Learned estimates of DFT results for possibly hypothetical materials (not first-principles results):

Calculations on NaB(OH)₄ in bilayer form with ML-r2SCAN+rVV10 (remark: this method failed a lab check) yield a work of adhesion (Wad) of 0.563 J/m^2.